# Surrogate-model predictions for real and hypothetical materials

ZnInBTe2S2 (Cc) | ML-r²SCAN+rVV10 | D_calc 5.0 g/cc
Sr2Pt4Ge3Si (R3m) | ML-r²SCAN | D_calc 10 g/cc